Rough figures, taken from calculations and perturbed at random

baddeleyite-type HfO2, defect pair of a substitutional La impurity at the Hf site and a substitutional N impurity at the O site by approximate HSE06 hybrid DFT (remark: La_Hf–N_O(0) has rearranged away from the named sites; the host may rearrange around La_Hf–N_O(0)) => ε(0/2-) − E_v 2.47 eV
α-Al2O3 in R-3c, Ga on Al's site next to Ga on Al's site by approximate HSE06 hybrid DFT (remark: some electrons of Ga_Al–Ga_Al(-2) may be the host's own) => ε(0/2-) − E_v 6.15 eV